Surrogate-model predictions

Calculations on Se on O's site next to interstitial H in Si2N2O (Cmc21) with ML-HSE06 yield a complex binding energy ((Se_O–H_i)⁻ formed from Se_O⁰ + H_i⁻, isolated defects minus complex) of 0.54 eV.

With ML-predicted HSE06, we obtain for Bi on Ge's site next to Zn on Ge's site in diamond-cubic Ge (Fd-3m) a complex binding energy ((Bi_Ge–Zn_Ge)⁻ formed from Bi_Ge⁺ + Zn_Ge²⁻, isolated defects minus complex) of 0.8 eV.

Calculations on Al incorporated on the Mo sublattice complexed with antisite Mo on the S sublattice in 2H-moly disulfide with surrogate HSE06 (remark: shallow levels aren't counted) yield a (+/0) level relative to the valence band maximum of 0.1 eV.

With ML-predicted HSE06, we obtain for a substitutional Ag impurity complexed with a substitutional Mg impurity in cubic C (carbon) (No. 227) (remark: shallow levels aren't counted) a (2-/3-) level relative to the valence band maximum of 5.07 eV.

Calculations on Zr incorporated on the Si sublattice complexed with a C interstitial in 4H-carborundum (No. 186) with surrogate HSE06 yield a complex binding energy (Fermi level at the valence band maximum, isolated defects minus complex) of 0.87 eV.

With surrogate HSE06, we obtain for Cd incorporated on the Zr sublattice complexed with interstitial Fe in m-zirconium(IV) oxide a complex binding energy ((Cd_Zr–Fe_i)²⁺ formed from Cd_Zr⁻ + Fe_i³⁺, isolated defects minus complex) of 1.4 eV.

With ML-estimated HSE06, we obtain for Hf incorporated on the Al sublattice complexed with Re incorporated on the Al sublattice in α-aluminum(III) oxide a complex binding energy (neutral defects, isolated defects minus complex) of 1.74 eV.

With ML-estimated HSE06, we obtain for Sn incorporated on the Si sublattice complexed with Sn incorporated on the Si sublattice in alpha-quartz silicon(IV) oxide a complex binding energy ((Sn_Si–Sn_Si)⁻ formed from Sn_Si⁻ + Sn_Si⁰, isolated defects minus complex) of 0.13 eV.

Calculations on Sn incorporated on the Ga sublattice complexed with interstitial Na in wurtzite gallium mononitride (No. 186) with ML-HSE06 (remark: shallow levels aren't counted) yield a (2+/0) level relative to the valence band maximum of 3.08 eV.

With ML-predicted r2SCAN, we obtain for V_Cd-mediated Si_Cd diffusion in zinc-blende cadmium(II) telluride (charge state 0) a migration barrier of 1.72 eV.

With ML-predicted HSE06, we obtain for As incorporated on the Sb sublattice complexed with interstitial vanadium in cubic gallium(III) antimonide a complex binding energy (neutral defects, isolated defects minus complex) of 0.21 eV.

With ML-predicted HSE06, we obtain for a substitutional Sb impurity complexed with interstitial Fe in diamond cubic elemental silicon a complex binding energy ((Sb_Si–Fe_i)⁺ formed from Sb_Si⁺ + Fe_i⁰, isolated defects minus complex) of 0 eV.

Calculations on Ga incorporated on the N sublattice complexed with Mn incorporated on the Al sublattice in wurtzite aluminium nitride (No. 186) with ML-predicted HSE06 yield a complex binding energy (Fermi level at the valence band maximum, isolated defects minus complex) of -0.14 eV.

With estimated HSE06, we obtain for C on Sc's site next to Y on Sc's site in cubic Sc2O3 (Ia-3) a complex binding energy ((C_Sc–Y_Sc)⁺ formed from C_Sc⁺ + Y_Sc⁰, isolated defects minus complex) of 0.53 eV.

Calculations on B incorporated on the Ga sublattice complexed with interstitial Ni in zinc-blende gallium monoarsenide (No. 216) with surrogate HSE06 yield a complex binding energy ((B_Ga–Ni_i)⁰ formed from B_Ga⁰ + Ni_i⁰, isolated defects minus complex) of 0.17 eV.

With estimated HSE06, we obtain for Ti incorporated on the Si sublattice complexed with a N interstitial in beta-trisilicon tetranitride a complex binding energy (Fermi level in the middle of the gap, isolated defects minus complex) of 1.06 eV.

Calculations on As incorporated on the O sublattice complexed with Ge incorporated on the Ti sublattice in tetragonal strontium titanium trioxide with surrogate HSE06 (remark: shallow levels aren't counted) yield a (+/-) level relative to the valence band maximum of 2.01 eV.

With ML-predicted HSE06, we obtain for Lu incorporated on the W sublattice complexed with P incorporated on the W sublattice in 2H-tungsten(IV) selenide (No. 194) a complex binding energy ((Lu_W–P_W)³⁻ formed from Lu_W²⁻ + P_W⁻, isolated defects minus complex) of -0.37 eV.

Calculations on Cd incorporated on the Zr sublattice complexed with P incorporated on the Zr sublattice in tetragonal ZrSiO4 (zirconium(IV) silicate) (No. 141) with ML-HSE06 yield a complex binding energy ((Cd_Zr–P_Zr)²⁺ formed from Cd_Zr⁰ + P_Zr²⁺, isolated defects minus complex) of 0.42 eV.

With surrogate HSE06, we obtain for Be incorporated on the Hf sublattice complexed with Nb incorporated on the Si sublattice in hafnon (hafnium(IV) silicate) (remark: shallow levels aren't counted) a (2-/3-) level relative to the valence band maximum of 6.31 eV.

With ML-predicted HSE06, we obtain for W interstitial migration in zinc-blende ZnS (charge state +3) a migration barrier of 1.38 eV.

With ML-estimated HSE06, we obtain for interstitial Ni complexed with an O interstitial in monoclinic hafnium(IV) oxide a complex binding energy (Fermi level at the conduction band minimum, isolated defects minus complex) of 0.01 eV.

Calculations on Ge incorporated on the Ga sublattice complexed with an As vacancy in CuAu-I ordered InGaAs2 (No. 115) (alloy with ordered site occupancy) with surrogate HSE06 yield a complex binding energy ((Ge_Ga–V_As)⁰ formed from Ge_Ga⁺ + V_As⁺ + 2 e⁻, isolated defects minus complex) of 0.22 eV.

With surrogate r2SCAN, we obtain for Si interstitial migration in cuprite red copper oxide (charge state 0) a migration barrier of 0.67 eV.